P42/mnm TaO2(100) on Fm-3m LaMg3(110), fit 2; ML-r2SCAN+rVV10 (remark: this method failed a lab check); W_sep 1.85 J/m2